Estimated by a model fitted to DFT

When a single O interstitial with a single N atom replacing O as its nearest neighbour in monoclinic ZrO2 is calculated with ML-predicted HSE06, the E_B (neutral) is 1.33 eV.
We ran ML-estimated HSE06 on Fe on Hf's site next to La on Hf's site in polar orthorhombic HfO2 and found that its binding energy (positive if they attract) (Fe_Hf(+1) + La_Hf(0) → Fe_Hf–La_Hf(+1)) is 0.55 eV.
We ran estimated HSE06 on substitutional tin on the molybdenum sublattice beside aluminum in place of one molybdenum atom in 2H-MoS2 (space group P63/mmc) and found that its binding energy of the -2 complex is 0.03 eV.
When a complex of a vanadium interstitial and antimony-site phosphorus in zincblende GaSb is calculated with ML-estimated HSE06, the pairing energy for P_Sb^{0} + vanadium_i^{0} ⇌ (P_Sb-vanadium_i)^{0} (positive = bound) is 0.29 eV.
We ran ML-estimated HSE06 on Be on Hf's site next to Li on Hf's site in Hf0.5Zr0.5O2 in hafnia's polar orthorhombic form, with Hf and Zr in alternate (001) planes and found that its binding energy (positive if they attract) (Be_Hf(+1) + Li_Hf(0) → Be_Hf–Li_Hf(+1)) is 1.66 eV.
We ran ML-predicted HSE06 on P on the In sublattice and the Na_i defect on neighbouring sites in bixbyite In2O3 and found that its binding energy (positive if they attract) (P_In(0) + Na_i(+1) → P_In–Na_i(+1)) is 0.55 eV.
When the As_Si-Be_i pair in alpha-quartz SiO2 (space group P3221) is calculated with ML-HSE06, the binding energy for E_F pinned at the valence band's top is -2.18 eV.
When Re at a site normally held by Si next to one O atom in place of a host N atom in β-Si3N4 is calculated with estimated HSE06, the equilibrium binding energy at the valence band's top is -1.59 eV.
We ran ML-HSE06 on one Si atom in place of a host Sn atom paired with Mg occupying one Sn site at nearest-neighbour distance in rutile SnO2 and found that its complex binding energy for total charge -2 is 0.27 eV.
We ran estimated HSE06 on a single Al atom replacing Zn immediately neighbouring a single Zr atom replacing Zn in zinc-blende ZnTe and found that its association energy for Al_Zn(+1) + Zr_Zn(+2) → Al_Zn–Zr_Zn(+3) is -0.51 eV.
We ran ML-predicted HSE06 on a single Ta atom replacing W directly beside Zn substituting for W in tungstenite (WS2) (space group P63/mmc) and found that its neutral-state association energy is 0.34 eV.
When Mg occupying one Ga site and one Co atom in an interstitial position on neighbouring sites in zinc-blende GaP (space group F-43m) is calculated with surrogate HSE06, the binding energy (positive if they attract) (Mg_Ga(-1) + Co_i(0) → Mg_Ga–Co_i(-1)) is 0.24 eV.
We ran ML-HSE06 on a complex of silicon at an aluminum site and a nitrogen interstitial in α-Al2O3 and found that its complex binding energy, Si_Al(+1) + N_i(+2) → Si_Al–N_i(+3) is -0.61 eV.
When Li on Zn's site next to Na on Ga's site in InGaZnO4 (space group P2/m) (an ordered alloy) is calculated with ML-predicted HSE06, the binding energy (positive if they attract) (Fermi level at the valence band's top) is 0.87 eV.
When a single Bi atom replacing Si directly beside an interstitial C atom in 4H-SiC is calculated with estimated HSE06, the binding energy (positive if they attract) (Bi_Si(+1) + C_i(+1) → Bi_Si–C_i(+2)) is -0.49 eV.
We ran surrogate HSE06 on a single C atom replacing Si adjacent to the Ti-on-Hf substitution in zircon-type HfSiO4 and found that its energy lowering upon pairing, C_Si(0) + Ti_Hf(-1) → C_Si–Ti_Hf(-1) is 0.24 eV.
When an interstitial K atom immediately neighbouring a vacancy left by a missing O atom in orthorhombic Si2N2O is calculated with ML-HSE06, the defect-pair binding energy for v_O(-1) + K_i(+1) → v_O–K_i(0) is 2.25 eV.
We ran ML-predicted HSE06 on a Cd_B substitution next to Ga substituting for B in h-BN and found that its pair binding energy at total charge +1 is 0.5 eV.
When the F-on-O substitution with the La-on-Zn substitution as its nearest neighbour in wurtzite ZnO (space group P63mc) is calculated with estimated HSE06, the binding energy (attraction positive) for F_O(+1) + La_Zn(+1) + 2 e⁻ → F_O–La_Zn(0) is -0.38 eV.
We ran ML-predicted HSE06 on a S_O substitution next to a Zn atom occupying a Ge site in quartz-type GeO2 and found that its binding energy (Fermi level at the conduction band's bottom) is 0.72 eV.
We ran estimated HSE06 on one Cl atom in an interstitial position in the first coordination shell of the Bi-on-Si substitution in silicon and found that its defect-pair binding energy for Bi_Si(0) + Cl_i(0) → Bi_Si–Cl_i(0) is 0.58 eV.
When Lu on Ga's site next to Mg on Ga's site in wurtzite GaN is calculated with ML-predicted HSE06, the binding energy (positive if they attract) (between neutral defects) is 0.09 eV.
When the Al_La substitutional defect paired with one Li atom in place of a host Al atom at nearest-neighbour distance in rhombohedral LaAlO3 (space group R-3c) is calculated with estimated HSE06, the pair binding energy at total charge -3 is 0.01 eV.
We ran ML-HSE06 on F substituting for O as a nearest neighbour of a single O vacancy in MgO (space group Fm-3m) and found that its energy gain upon F_O(+1) + v_O(0) + e⁻ → F_O–v_O(0) is 0.16 eV.
We ran ML-estimated HSE06 on As replacing a N atom next to a Ga_Al substitution in wurtzite AlN and found that its binding energy of the neutral pair is 0.14 eV.
When a H_i interstitial beside a Mo_In substitution in CuAu-type InGaAs2 (an ordered alloy) is calculated with ML-estimated HSE06, the binding energy (positive if they attract) (Mo_In(+1) + H_i(+1) → Mo_In–H_i(+2)) is -0.13 eV.
We ran surrogate HSE06 on the Ge_C-V_C pair in C (space group Fd-3m) and found that its energy gain upon Ge_C(0) + v_C(0) → Ge_C–v_C(0) is 6.32 eV.
We ran ML-estimated HSE06 on substitutional Y on the Ca site immediately neighbouring Zr on the Ca sublattice in fluorite CaF2 and found that its binding energy of the pair in charge state -2 is 0.81 eV.
We ran ML-predicted HSE06 on a complex of the Mn_i defect and In at a site normally held by Ce at nearest-neighbour separation in fluorite CeO2 and found that its binding energy (positive if they attract) (In_Ce(-1) + Mn_i(0) → In_Ce–Mn_i(-1)) is 0.72 eV.
When Ca on La's site next to Sr on La's site in hexagonal La2O3 is calculated with ML-HSE06, the binding energy of the complex formed via Ca_La(0) + Sr_La(0) → Ca_La–Sr_La(0) is 0.66 eV.
We ran ML-predicted HSE06 on the 1NN complex of Cr at an interstitial site with Ti substituting for In in cubic InP (space group F-43m) and found that its charge-neutral pair binding energy is 0.43 eV.